GdGeNbO6 (Pna21), (210) surface by ML-r²SCAN → valence band maximum below the vacuum level 6.9 eV
tetragonal RaNa5InSb2P2 (#119), (100) slab by ML-r²SCAN+rVV10 → valence band maximum below the vacuum level 3.2 eV